According to ML-r2SCAN on a learned potential's paths, phosphorus hopping between interstitial positions in Ta$_2$Ru$_5$B$_2$P (P4/mbm) (path: the easiest) has a migration barrier of 1.4 eV.
At the ML-r2SCAN+rVV10 on a learned potential's paths level, magnesium hopping between interstitial positions in ordered Mg$_{0.875}$Zn$_{0.0625}$Hg$_{0.0625}$Te (P$\bar{3}$m1) (ion charge: 2, path: the easiest) shows a migration barrier of 0.8 eV.
According to ML-r2SCAN on a learned potential's paths, Va$_{\mathrm{N}}$ migration in Nd$_5$NSe$_4$ (C2/m) (path: the easiest) has a migration barrier of 2.4 eV.
According to ML-HSE06 on a learned potential's paths, fluorine hopping between interstitial positions in Sr$_4$MgNi$_3$F$_{16}$ (Cmc2$_1$) (ion charge: -1, path: the easiest) has a migration barrier of 0.3 eV.
According to ML-r2SCAN+rVV10 on a learned potential's paths, uranium hopping between interstitial positions in KAgUTe$_3$ (Cmcm) (ion charge: 1, path: the easiest) has a migration barrier of 1.1 eV.
At the ML-r2SCAN+U on a learned potential's paths level, O migration by the vacancy mechanism in VO2 (P21/c) (charge: -2, path: the easiest) shows a migration barrier of 0.5 eV.
According to ML-r2SCAN on a learned potential's paths, Va$_{\mathrm{N}}$ migration in Mn$_3$RhN (Pm$\bar{3}$m) (path: the easiest) has a migration barrier of 2.3 eV.
According to ML-r2SCAN on a learned potential's paths, strontium hopping between interstitial positions in strontium metavanadate (C2/m) (ion charge: 2, path: the easiest) has a migration barrier of 0.7 eV.
At the ML-r2SCAN+U on a learned potential's paths level, Va$_{\mathrm{F}}$ migration in NaFe$_3$Al$_6$Si$_6$O$_{21}$(BO$_3$)$_3$F (R3m) (ion charge: -1, path: the easiest) shows a migration barrier of 5.0 eV.
At the ML-r2SCAN on a learned potential's paths level, Va$_{\mathrm{N}}$ migration in Y$_6$Hf$_5$N$_9$ (R$\bar{3}$m) (path: the easiest) shows a migration barrier of 3.2 eV.
According to ML-r2SCAN+rVV10 on a learned potential's paths, Au migration by the vacancy mechanism in Pt5Au4 (P-3m1) (path: the easiest) has a migration barrier of 0.9 eV.
According to ML-r2SCAN on a learned potential's paths, Va$_{\mathrm{Sr}}$ migration in Sr$_3$GdRhO$_6$ (R$\bar{3}$c) (ion charge: 2, path: the easiest) has a migration barrier of 1.7 eV.